Surrogate-model predictions

When LaSn3(110) covered by LiPd(0001) is calculated with ML-estimated r2SCAN+rVV10, the work of interfacial separation is 2.16 J/m^2.